CaFeO2 (No. 166) was studied in ML-PBEsol+U, where its static k value equals 17.1.
B3N3H2 (No. 11) was studied in ML-evGW0, where its estimated E_gap equals 7.16 eV.
Within ML-r2SCAN, Zn3Ti2Al18 (No. 227) is found to have an α_V/3 at 300 K of 14.9 10⁻⁶/K.
Within ML-r²SCAN+rVV10, C16H16N4O3 (P-1) is found to have an effective mass of a hole (m*_h) of 9.6 m_e.